Estimated by a model fitted to DFT

- monoclinic hafnium(IV) oxide, nickel at an interstitial site complexed with arsenic at the hafnium position: ML-estimated HSE06 (remark: shallow levels aren't counted) E(+/2+) - E$_{VBM}$ 2.64 eV
- 4H-carborundum, lithium at an interstitial site complexed with a carbon-site vacancy: ML-HSE06 (remark: shallow levels aren't counted) E(2+/3+) - E$_{VBM}$ 0.78 eV